# Approximate values from a learned model for real and hypothetical materials (not calculations)

Calculations on the cubic Ca (110)/orthorhombic MgB4 (100) interface with ML-r2SCAN+rVV10 with HSE06 band edges (remark: this method failed a lab check) yield an electron barrier of 0.82 eV.
Calculations on Hf4Se3S5 (space group R3m, no. 160) with ML-r2SCAN+rVV10 yield an estimated band gap of 0.95 eV.